Machine-learning estimates, not calculations

## Tm(0001)/OsSb2(010) junction
ML-estimated r2SCAN+rVV10 results
remark: this method failed a lab check: work of separation
work of separation: 2.95 J/m²

## TaN(10-10) (P-6m2)/Sc2S3(001) junction
ML-estimated r2SCAN+rVV10 results
remark: this method failed a lab check: work of separation
work of separation: 0.55 J/m²

## Ti2AlN(0001)/Ag2BaSnS4(010) junction
ML-estimated r2SCAN+rVV10 results
remark: this method failed a lab check: work of separation
work of separation: 2.96 J/m²

## Ru(10-11)/Al2TiO5(010) junction
ML-estimated r2SCAN+rVV10 results
remark: this method failed a lab check: work of separation
work of separation: 1.39 J/m²

## ZrTe(10-11)/PrMg2(111) junction
ML-estimated r2SCAN+rVV10 results
work of separation: 1.92 J/m²

## hexagonal C(0001)/NiAs(10-10) junction
ML-estimated r2SCAN+rVV10 results
work of separation: 0.34 J/m²

## Pm-3m HoRh(110) on P63/mmc Ru2B3(10-12)
ML-estimated r2SCAN+rVV10 results
work of separation: 3.92 J/m²

## NiSi3P4(100)/In2Si2O7(110) junction
ML-estimated r2SCAN+rVV10 results
work of separation: 0.7 J/m²

## Ag(001) bonded to Mg-terminated MgB2(0001) (aluminium diboride structure)
ML-estimated r2SCAN+rVV10 results
remark: this method has passed no lab check, and failed one on pairs that react
work of separation: 2.29 J/m²

## P63/mmc PdTe(10-11) on Pnma Ca2Ge(001)
ML-estimated r2SCAN+rVV10 results
remark: this method failed a lab check: work of separation
work of separation: 1.53 J/m²

## Aem2 Ta3S2(010) on Pm-3m HoHg(100)
ML-estimated r2SCAN+rVV10 results
work of separation: 2.18 J/m²

## W5Si3(100)/Ta2C(10-10) junction
ML-estimated r2SCAN+rVV10 results
work of separation: 4.05 J/m²

## GeS(100)/BaMg2P2(0001) junction
ML-estimated r2SCAN+rVV10 results
work of separation: 0.62 J/m²

## LiAlSi(110)/CuAlTe2(110) junction
ML-estimated r2SCAN+rVV10 results
work of separation: 1.4 J/m²

## Mo(110) bonded to Si2N2O(110) (sinoite structure)
ML-estimated r2SCAN+rVV10 results
remark: this method failed its lab check
work of separation: 2.53 J/m²

## PtTe(0001)/CuSe2(001) junction
ML-estimated r2SCAN+rVV10 results
work of separation: 0.45 J/m²